Values estimated by a neural network for real and hypothetical materials (not calculations).

compound, space group, theory, estimated E_gap with SO coupling [eV]
GdHf5Ga2Ni2, P-4m2, ML-r2SCAN, 0.0
Sr4MgCuGe8Ir6, P-4m2, ML-r2SCAN, 0.0
Ca2SrIn2Sb4, C2/m, ML-HSE06, 0.1
Pd2AlTe3O12, R-3m, ML-r2SCAN, 0.0
ordered PdPtGe0.5Si0.5, P4mm, ML-r2SCAN, 0.0
BiRhO4, C2/c, ML-r2SCAN, 0.0
Lu2PH2I, P-3m1, ML-HSE06, 1.4
Mg6MnRh5, Cmmm, ML-r2SCAN, 0.0
La8Ge2BiSb5, R-3m, ML-r2SCAN+rVV10, 0.0
Y6Cu27Te3Se21S2, C2/m, ML-HSE06, 0.1
Hf3Zr3Co2IrPd9, Cmmm, ML-r2SCAN, 0.0
NH4Sn(HAuO4)F, Pnma, ML-r2SCAN+rVV10, 2.5
Ba3Ga2GeAu30, R3m, ML-r2SCAN, 0.0
Sr2CaMoN4, Pmn2_1, ML-HSE06, 3.1
Ba2ScMnTe5, Cmc2_1, ML-r2SCAN+rVV10, 0.0
LiBiTe2, R-3m, ML-r2SCAN, 0.5
LaNaSn2Se4, P2/m, ML-r2SCAN+rVV10, 1.0
Pt3CuB, C2/m, ML-r2SCAN, 0.0
AcMg9B8N14, P-31c, ML-HSE06, 0.2
Ca2Cu2Au3, C2/m, ML-r2SCAN, 0.0
TiTcRhAl, I-4m2, ML-r2SCAN, 0.0
CeSiC2, I-42d, ML-HSE06, 1.2
ZrGe7Si16S48, C2, ML-r2SCANh, 2.9
BaNiF6, R-3m, ML-GW (G₀W₀@r2SCAN), 5.2